Approximate values from a learned model for real and hypothetical materials (not simulated directly).

crystal & space group & method & static relative permittivity \\
\hline
Na₂CeVF₈ & P2/m & ML-r2SCAN+U and HSE06 & 9.0 \\
Sr2CuTeO6 & I4/m & ML-r2SCAN and HSE06 & 14.5 \\
Li₂FeI₄ & C2/m & ML-DFT-HSE06 & 11.9 \\
MgBeSe₂ & Pna2₁ & ML-DFT-r2SCAN & 7.5 \\
FePdF6 & C2/c & ML-r2SCAN+U and HSE06 & 6.54 \\
C3N4 & R-3m & ML-DFT-r2SCAN & 3.93 \\
RaSc₄Cu₆O₁₁ & R-3m & ML-r2SCAN and HSE06 & 13.7 \\
Gd5Sc3O12 & I212121 & ML-r2SCAN and HSE06 & 14.7 \\
Rb₂Mg₃SnP₄ & Cmmm & ML-HSEsol & 11.2 \\
Lu₂Tl₂Se₃O & I2₁3 & ML-r2SCAN and r2SCAN+rVV10 & 25.3 \\
BaBi₂S₄ & C2/m & ML-r2SCAN and r2SCAN+rVV10 & 29.5 \\
MgGa₂Te₃Se & P1 & ML-r2SCAN and r2SCAN+rVV10 & 10.0 \\
Li2Te2O5 & P21/c & ML-DFT-r2SCAN & 11.5 \\
Na₃KO₂ & Pnma & ML-DFT-r2SCAN & 8.9 \\
BaSm2NiO5 & Immm & ML-r2SCAN+U and HSE06 & 24.8 \\
Nd₃MoO₆(BO₃) & P6₃ & ML-DFT-r2SCAN & 14.6 \\
Gd₃GaO₆ & Cmc2₁ & ML-DFT-r2SCAN & 14.6 \\
Al2SnO4 & Ama2 & ML-DFT-r2SCAN & 10.6 \\
NdBi2Te4I & P4/mmm & ML-r2SCAN and HSE06 & 41.5 \\
Ba3Be4Si4B4O21 & Pmn21 & ML-DFT-r2SCAN & 9.0 \\
dialuminium titanium pentaoxide (Al₂TiO₅) & Pnnm & ML-DFT-r2SCAN & 14.5 \\
SrSb2O6 & P-31m & ML-r2SCANh & 8.5 \\
Bi3FeO7 & P21 & ML-r2SCAN+U and PBEsol+U & 31.7 \\
ThOSe & Pca21 & ML-DFT-r2SCAN & 22.9 \\
Na₃MnCl₇ & P4/mbm & ML-r2SCAN+U and HSE06 & 7.8 \\
NiCoSi₂O₆ & C2/c & ML-r2SCAN+U, with HSE06's ε∞ & 7.1 \\
TeSe₂O₆ & P2₁/c & ML-DFT-r2SCAN & 21.4 \\
RbYMnWO₆ & P2₁ & ML-r2SCAN+U and HSE06 & 14.7 \\
Ta₃Ag₉Te₁₁Se₇ & Cmcm & ML-DFT-r2SCAN & 9.0 \\
Ba₂Cr₂O₅ & Ima2 & ML-r2SCAN+U and HSE06 & 14.7 \\
Ca₃AsN & Fmm2 & ML-DFT-r2SCAN & 22.2 \\
BiSbF₈ & Pnna & ML-r2SCAN and r2SCAN+rVV10 & 9.0 \\